Note: every value here is a machine-learned estimate of the named method's result; none was calculated or measured. Some random noise has been added.

As for the Sn(100)/ZrN(001) interface after the addition of 1.00 ML of oxygen (remark: this method has passed no lab check, and failed one on pairs that react), the relaxed interfacial work of separation with surrogate r²SCAN+rVV10 comes out at 0.6 J m-2.
With the surrogate r²SCAN functional, the relaxed interfacial work of separation for a layer of Mo(110) on a substrate of Mo2N(001) with a sheet density of 1.4e15 magnesium atoms per cm² sandwiched between them (remark: not checked against measurements) works out to 2.5 J m-2.
We report the surrogate r²SCAN+rVV10 relaxed work of separation (impurity left on the energetically preferred surface) for Co(0001)/Li3PO4(110) with 1/3 ML of oxygen between film and substrate (remark: this method failed a lab check: a work of adhesion's change between two substrates) as 0.5 J m-2.
The surrogate r²SCAN+rVV10 data give the relaxed work of adhesion for a film of Ru(0001) on LaAlO3(10-14) with an amount of manganese equivalent to 0.75 ML at the interface (remark: this method failed a lab check: a work of adhesion's change between two substrates) as 2.51 J m-2.
Next is an overlayer of Sn(100) on TiSi(210) with an amount of hydrogen equivalent to 1.12 ML at the buried interface (remark: not checked against measurements), where surrogate r²SCAN puts the relaxed separation energy per unit area at 0.39 J m-2.
For the impurity-modified work of separation for the RuAl(110)/ReB2(11-20) stack with oxygen at 12.0 atoms per nm² between the layers (remark: this method has passed no lab check, and failed one on pairs that react), the surrogate r²SCAN+rVV10 value is 1.9 J m-2.
In the case of In(101) on Si2N2O(010) with 5.8e14 hydrogen atoms per square centimetre where the two meet (remark: not checked against measurements), the relaxed separation energy per unit area from surrogate r²SCAN is 0.0 J m-2.
The relaxed work of separation (cost per unit area of detaching the film, with the impurity on the more favourable face) that surrogate r²SCAN+rVV10 assigns to Ni2Si(210) coated with Fe(110), with 4.8 atoms/nm² of boron at the boundary (remark: this method has passed no lab check, and failed one on pairs that react) is 4.0 J m-2.
We report the surrogate r²SCAN+rVV10 interfacial work of separation (both surfaces relaxed, impurity retained by the one that binds it more strongly) for LiNbO3(11-20) covered first with 1/4 ML of sulfur and then with Rh(111) (remark: this method failed a lab check: a work of adhesion's change between two substrates) as about 0.32 J m-2.
Modelling Nb2C(01-11) covered first with nitrogen at 10.7 atoms per nm² and then with Ir(001) (remark: not checked against measurements) with surrogate r²SCAN, one finds that the interfacial work of separation is 2.01 J m-2.
The relaxed work of adhesion that surrogate r²SCAN+rVV10 assigns to tetragonal zirconia-structured HfO2(101) covered first with chlorine at 12.3 atoms per nm² and then with Ni(001) (remark: this method failed a lab check: a work of adhesion's change between two substrates) is 0.7 J m-2.
As for a layer of Au(001) on a substrate of Al-terminated Nb2AlC(0001) with 6.0e14 nitrogen atoms per square centimetre sandwiched between them (remark: not checked against measurements), the interfacial work of separation with surrogate r²SCAN comes out at 1.8 J m-2.
